ML-HSE06 predicts that RbCr2I7 (Fmm2) has an estimated bandgap of 1.2 eV.

ML-HSE06 gives P$_{12}$H$_{11}$CuIN$_3$S$_2$ (P$\bar{1}$) an estimated bandgap of 3.1 eV.

ML-HSE06 gives Pr$_2$GdSc$_3$PdO$_{10}$ (Cmce) (remark: 4f levels left out) an estimated bandgap of 3.3 eV.

ML-HSE06 gives Ba$_2$MgNp$_3$Br$_{15}$ (barium magnesium neptunium bromide) (C2/m) an estimated bandgap of 3.4 eV.

ML-HSE06 predicts that KPrSiS4 (P21) (remark: 4f levels left out) has an estimated bandgap of 3.7 eV.

ML-HSE06 gives CaP$_2$F$_{12}$ (C2) an estimated bandgap of 9.9 eV.

ML-HSE06 predicts that BaTcO$_3$ (barium technetium oxide) (Pm$\bar{3}$m) has an estimated bandgap of 2.6 eV.

ML-HSE06 gives Cu4Zn (I4/m) an estimated bandgap of 0.0 eV.

ML-HSE06 predicts that SrHfSnS$_5$ (strontium hafnium tin sulfide) (P2$_1$/m) has an estimated bandgap of 1.3 eV.

ML-HSE06 predicts that Li$_4$MgGe$_2$S$_7$ (Cc) has an estimated bandgap of 3.9 eV.

ML-HSE06 predicts that C$_{12}$H$_{16}$N$_6$Se$_{20}$Zn (P$\bar{1}$) has an estimated bandgap of 2.1 eV.

ML-HSE06 predicts that LiNaPtF$_6$ (lithium sodium platinum fluoride) (P312) has an estimated bandgap of 5.0 eV.